formula; symmetry; case; method; remark; result
Ca3BiN; Pm-3m, no. 221; O on the N site, optimal growth conditions for forming the defect; ML-r2SCAN with HSE06 band edges; further charges may be stable; formation energy with Fermi level in mid gap -0.6 eV
Si2ON2; Cmc2_1, no. 36; interstitial H atom; an ML model of the study of a defect (r2SCAN, against HSE06's band edges); further charges may be stable; defect's formation energy in mid-gap, under the growth that favours it 2.1 eV
C6H13InO3; P1, no. 1; C monovacancy, optimal growth conditions for forming the defect; ML-r2SCAN with HSE06 band edges; further charges may be stable; formation energy with Fermi level in mid gap 1.2 eV
Cu2PtSiSe4; Pmn2_1, no. 31; Cu on the Si site, optimal growth conditions for forming the defect; ML-r2SCAN with HSE06 band edges; further charges may be stable; formation energy with Fermi level in mid gap 1.0 eV
CdYSbTe; R3m, no. 160; Ge on the Sb site, optimal growth conditions for forming the defect; ML-r2SCAN+rVV10 with HSE06 band edges; further charges may be stable; formation energy with Fermi level in mid gap 0.4 eV
MgSe2; Pa-3; F on Se's site, in the growth that favours it most; ML-r2SCAN with HSE06 band edges; further charges may be stable; formation energy with Fermi level in mid gap 1.5 eV
CuSCN; P63mc; Cl on S's site; an ML model of the study of a defect (r2SCAN, against HSE06's band edges); further charges may be stable; defect's formation energy in mid-gap, under the growth that favours it 0.9 eV
AgBeSbO3; P2_12_12_1, no. 19; N on the O site, optimal growth conditions for forming the defect; ML-r2SCAN with HSE06 band edges; further charges may be stable; formation energy with Fermi level in mid gap 3.4 eV
BaSe2; C2/c, no. 15; As on the Se site, optimal growth conditions for forming the defect; ML-r2SCAN+rVV10 with HSE06 band edges; further charges may be stable; formation energy with Fermi level in mid gap 1.7 eV
SrIn2S4; Cccm, no. 66; interstitial Cl atom, optimal growth conditions for forming the defect; ML-r2SCAN with HSE06 band edges; further charges may be stable; formation energy with Fermi level in mid gap 1.6 eV
Ca6Sb2AsP; P21/c; Sb on As's site, in the growth that favours it most; ML-r2SCAN+rVV10 with HSE06 band edges; further charges may be stable; formation energy with Fermi level in mid gap 0.6 eV
MgCd3O4; P-43m; interstitial H; an ML model of the study of a defect (r2SCAN, against HSE06's band edges); further charges may be stable; defect's formation energy in mid-gap, under the growth that favours it -0.5 eV
Na2SiB3; R-3m, no. 166; interstitial Li atom, optimal growth conditions for forming the defect; ML-r2SCAN with HSE06 band edges; further charges may be stable; formation energy with Fermi level in mid gap 0.7 eV
Cu2MgSiTe3S; Cm, no. 8; N on the Te site, optimal growth conditions for forming the defect; ML-r2SCAN+rVV10 with HSE06 band edges; further charges may be stable; formation energy with Fermi level in mid gap 2.6 eV
AgMg2AlTe4; I-42m, no. 121; Li on the Mg site, optimal growth conditions for forming the defect; ML-r2SCAN+rVV10 with HSE06 band edges; further charges may be stable; formation energy with Fermi level in mid gap 0.0 eV
Ca2Ta2O7; C2/m, no. 12; W on the Ta site, optimal growth conditions for forming the defect; ML-r2SCAN with HSE06 band edges; further charges may be stable; formation energy with Fermi level in mid gap 0.0 eV
Ge5Si11; Cm, no. 8; interstitial Mg atom, optimal growth conditions for forming the defect; ML-r2SCAN with HSE06 band edges; further charges may be stable; formation energy with Fermi level in mid gap 2.3 eV
La2W2O9; P-1, no. 2; N on the O site, optimal growth conditions for forming the defect; ML-r2SCAN with HSE06 band edges; further charges may be stable; formation energy with Fermi level in mid gap 2.0 eV
Sr4V2O9; P63/m; interstitial Sr, in the growth that favours it most; ML-r2SCAN with HSE06 band edges; further charges may be stable; formation energy with Fermi level in mid gap 0.1 eV
SmGaS3; Pnma, no. 62; F on the S site, optimal growth conditions for forming the defect; ML-r2SCAN with HSE06 band edges; further charges may be stable; formation energy with Fermi level in mid gap 0.5 eV
YGaMoO6; Pna2_1, no. 33; Ga on the Mo site, optimal growth conditions for forming the defect; ML-r2SCAN with HSE06 band edges; further charges may be stable; formation energy with Fermi level in mid gap 3.7 eV
Cs5TlBr6; C2/m, no. 12; interstitial H atom; an ML model of the study of a defect (r2SCAN+rVV10, against HSE06's band edges); further charges may be stable; defect's formation energy in mid-gap, under the growth that favours it 2.0 eV
In7CoTeH8; F-43m, no. 216; N on the H site, optimal growth conditions for forming the defect; ML-r2SCAN with HSE06 band edges; further charges may be stable; formation energy with Fermi level in mid gap 1.3 eV
orthorhombic CaSnO3; -; vanadium on the Sn site, optimal growth conditions for forming the defect; ML-r2SCAN with HSE06 band edges; further charges may be stable; formation energy with Fermi level in mid gap 0.0 eV